Surrogate-model predictions for known or invented materials:

We ran ML-r2SCAN+rVV10 shifted to the HSE06 gap on C₆H₁₀CuN₂O₆S [P1̄] and found that its optical constant n at 589 nm is 1.7.
When KTaO₃ [R3̄] is calculated with ML-r2SCAN shifted to the HSE06 gap, the optical constant n at 589 nm is 1.9.
When Fr2Li3Sm2Sc2Ag3Te10 [P1] is calculated with ML-r2SCAN+rVV10 shifted to the HSE06 gap, the optical constant n at 589 nm is 3.2.
When Ca₇Ir(BO₃)₆ [R3̄] is calculated with ML-r2SCAN shifted to the HSE06 gap, the optical constant n at 589 nm is 1.8.
We ran ML-r2SCAN shifted to the HSE06 gap on KCu7Pb2O7 [P21/c] and found that its optical constant n at 589 nm is 2.6.
When SrSn(BiO3)2 [R-3] is calculated with ML-r2SCAN shifted to the HSE06 gap, the optical constant n at 589 nm is 2.2.
We ran ML-r2SCAN+rVV10 shifted to the HSE06 gap on ZnSnGa4Se8 [P-4] and found that its optical constant n at 589 nm is 3.0.
When NaMnO₂ [C2/m] is calculated with ML-r2SCAN+U shifted to the HSE06 gap, the optical constant n at 589 nm is 2.0.
We ran ML-r2SCAN shifted to the HSE06 gap on Sr₈Sm₃Np₂V₃Cu₆O₃₂ [P1̄] and found that its optical constant n at 589 nm is 2.3.
We ran ML-r2SCAN shifted to the HSE06 gap on La3PTlS7 [P63] and found that its optical constant n at 589 nm is 2.7.
We ran ML-r2SCAN shifted to the HSE06 gap on Na₃Yb(SO₄)₃ [Cc] and found that its optical constant n at 589 nm is 1.5.
When Cs₂CuBr₄ [P4/mmm] is calculated with ML-r2SCAN+rVV10 shifted to the HSE06 gap, the optical constant n at 589 nm is 1.9.
When Na₂BaHgAs₂ [P4̄m2] is calculated with ML-r2SCAN+rVV10 shifted to the HSE06 gap, the optical constant n at 589 nm is 3.6.
We ran ML-r2SCAN+rVV10 shifted to the HSE06 gap on Mg₄Se₃S [R3̄m] and found that its optical constant n at 589 nm is 2.5.
When LiPaSb₂O₆ [R3] is calculated with ML-r2SCAN+rVV10 shifted to the HSE06 gap, the optical constant n at 589 nm is 2.2.
When Ti4Si2Ge3N12 [Pmn21] is calculated with ML-r2SCAN+rVV10 shifted to the HSE06 gap, the optical constant n at 589 nm is 2.8.